Surrogate-model predictions for possibly hypothetical materials (not calculations):

trigonal Ba2PtBi6(01-13) surface (space group P-3m1)
functional: ML-RPBE
DFT (RPBE) adsorption energy for H*: 0.3 eV

orthorhombic NbMoFe3(010) surface (space group Cmcm)
functional: an ML model of the study of adsorption in HSE06 (starting from r2SCAN's structures)
energy of oxygen adsorption with the Heyd–Scuseria–Ernzerhof (HSE06) functional: -1.7 eV